Note: every value here is a machine-learned estimate of the named method's result; none was calculated or measured. Some random noise has been added.

Applied to Sn_Si-B_i in zinc-blende Si0.5Ge0.5 (ordered arrangement of the alloy atoms), estimated hybrid DFT (HSE06) gives the binding energy (positive if they attract) (between neutral defects) as 0.1 eV.
Note that the estimated hybrid DFT (HSE06) trapping energy (energy released when the neutral cluster binds one more neutral interstitial) for a vacancy whose nearest neighbours include two Ga in diamond cubic elemental silicon (Fd-3m) after capturing an interstitial Cu atom is about 2.96 eV.
In the case of a single H interstitial added to a complex of one vacancy and three Be on adjoining lattice sites in diamond cubic silicon, the trapping energy (energy released when the neutral cluster binds one more neutral interstitial) from estimated hybrid DFT (HSE06) is 2.94 eV.
Going by estimated hybrid DFT (HSE06), the binding energy (positive if they attract) (between neutral defects) for Mn on Ge's site next to interstitial Cr in zinc-blende SiGe (F-43m, an ordered alloy) should be 2.3 eV.
Here the binding energy of the added interstitial for one Sc atom in an interstitial position added to the dopant-decorated vacancy Mg2V in diamond cubic Si (Fd-3m) (remark: all defects neutral) is given by estimated hybrid DFT (HSE06) as 2.7 eV.
For a pair made of Mo at an interstitial site and S at an interstitial site in elemental silicon (Si), the pair binding energy (positive if bound) for neutral pair from neutral constituents at the estimated hybrid DFT (HSE06) level of theory is 0.44 eV.
What does estimated hybrid DFT (HSE06) give for the pairing energy for neutral defects (> 0 is attractive) of Bi on Ge's site next to Co on Ge's site in diamond-cubic Ge (Fd-3m)? 1.18 eV.
The table lists the estimated hybrid DFT (HSE06) pair binding energy (positive = bound) for neutral defects for the (Cu(Si) + Mo(i)) complex in Si as 2.0 eV.
In the estimated hybrid DFT (HSE06) description of a dopant-vacancy complex of composition Zn2InV in diamond-cubic Ge (Fd-3m), the overall cluster binding energy (all species neutral, positive when more stable than the fully separated parts) is 3.10 eV.
Next is a Ta-on-Si substitution next to a Cu-on-Si substitution in zinc-blende Si0.5Ge0.5 (ordered alloy structure), where estimated hybrid DFT (HSE06) puts the binding energy (neutral defects, > 0 is attractive) at 1.3 eV.
The predicted interstitial-to-cluster binding energy for vanadium at an interstitial site added to a cluster of three Zn substituted next to a vacancy in diamond cubic Si (Fd-3m) (remark: all defects neutral), using estimated hybrid DFT (HSE06), is about 1.93 eV.
The value we adopt for the estimated hybrid DFT (HSE06) binding energy (positive if they attract) (between neutral defects) of a Sb_Ge-Ga_Si pair in zinc-blende Si0.5Ge0.5 (modeled as an ordered alloy) is 1.84 eV.
What does estimated hybrid DFT (HSE06) give for the binding energy (positive if they attract) (between neutral defects) of Co on Si's site next to interstitial Ni in zinc-blende SiGe (F-43m, an ordered alloy)? 1.57 eV.
In the estimated hybrid DFT (HSE06) description of gallium at a substitutional site paired with gallium at a substitutional site in germanium (Ge), the binding energy (neutral pair from neutral constituents, isolated defects minus complex) is about -0.1 eV.
Note on a vacancy of Ge next to Sc on Ge's site in zinc-blende SiGe (F-43m, an ordered alloy): association energy for neutral defects (isolated defects minus complex) with estimated hybrid DFT (HSE06) is about 3.16 eV.
